Within ML-r2SCAN+rVV10, CsK2AgBr4 in Cmcm is found to have a mh* of 3.7 m_0.
Within ML-r2SCAN, the a-SiO2/a-HfO2 interface with Ca–Gd oxide interlayer (cation ratio 50:50) (remark: a learned potential made the glass; this method failed a lab check; the HfO2 is largely crystalline) is found to have a shift in threshold voltage of -0.694 V.
The (11-20) surface of Mg2ZnP2 in P3m1 was studied in ML-r2SCAN, where its surface energy equals 0.81 J m-2.
Within ML-r2SCAN+rVV10, Pb3LiSe3Br in Pm-3m is found to have a G of 23.9 GPa.